Rough figures, taken from calculations and perturbed at random.

Approximate HSE06 + SOC CBO (Al$_{0.625}$Ga$_{0.375}$As$_{0.75}$P$_{0.25}$ relative to GaAs) for the GaAs/Al$_{0.625}$Ga$_{0.375}$As$_{0.75}$P$_{0.25}$ heterojunction, coherently strained to (001)-oriented GaAs: 0.39 eV.
The E$_{seg}$ (from bulk Ge) for B substituting for Ge or Si at the interface of Ge grown on Si$_{0.25}$Ge$_{0.75}$(001) (impurity sheet density 1.59×10¹⁴ cm⁻²) (remark: the alloy is an ordered stand-in), according to approximate DFT-HSE06, is -0.03 eV.
We report the approximate DFT-r2SCAN formation energy ΔE$_f$ per vacancy for Sn migration by the vacancy mechanism in Mo (Im-3m, bcc, on Mo's site, paired with a vacancy of Mo) as 3.4 eV.
Q: What is the approximate r2SCAN (Ansatz, relaxing) segregation energy normalized by the number of defects for the Cu Σ17(223) GB with P and Si interstitials at sites 1 and 2, respectively? A: -0.53 eV.
Using approximate DFT-HSE06, we find that the E$_{seg}$ (from bulk Si) for a substitutional S impurity (Ge or Si site) at the Ge-on-Si(110) interface (impurity sheet density 1.59×10¹⁴ cm⁻²) is about -0.4 eV.
The approximate PBE0 result for the ε(0/2+) − E$_v$ of a C$_{O}$-Sn$_{Si}$ pair in quartz (SiO$_2$) (P3$_2$21) (remark: C_O–Sn_Si(+2) may not be converged; the host may rearrange around C_O–Sn_Si(+2)) is about 3.40 eV.
The predicted upper bound to the energy barrier for migration in three dimensions for Ge migration by the vacancy mechanism in TiSi2 (Fddd, C54, on Ti's site, paired with a vacancy of Ti), using approximate DFT-r2SCAN, is about 4.11 eV.
Next is arsenic interstitial migration in wurtzite BeO (singly negative), where approximate DFT-r2SCAN puts the migration energy (E$_m$) for three-dimensional transport at about 0.6 eV.
According to approximate DFT-r2SCAN, the E$_{seg}$ (from bulk Ge) for a substitutional Sb impurity (Ge or Si site) at the Ge-on-Si(110) interface (impurity sheet density 1.59×10¹⁴ cm⁻²) equals -0.03 eV.
The complex binding energy for W$_{In}^{•••}$ + O$_{i}^{×}$ -> (W$_{In}$-O$_{i}$)$^{•••}$ (isolated defects minus complex) obtained with approximate DFT-HSE06 for a W$_{In}$-O$_{i}$ pair in bixbyite In$_2$O$_3$ is 0.72 eV.
For the PbTiO$_3$/AgTaO$_3$ heterojunction, coherently strained to (001)-oriented SrTiO$_3$, we find the approximate dielectric-dependent hybrid + SOC VBO (PbTiO$_3$ relative to AgTaO$_3$) to be 0.46 eV.
